Surrogate-model predictions

Crystal  System  Method  Remark  Result
sapphire (aluminum oxide)  defect pair of C incorporated on the O sublattice and Fe incorporated on the Al sublattice  ML-predicted HSE06  shallow levels aren't counted  charge-state transition level (0/-) referenced to the VBM 3.67 eV
ferroelectric orthorhombic hafnia  defect pair of Br incorporated on the O sublattice and La incorporated on the Hf sublattice  estimated HSE06  shallow levels aren't counted  charge-state transition level (2+/0) referenced to the VBM 0.95 eV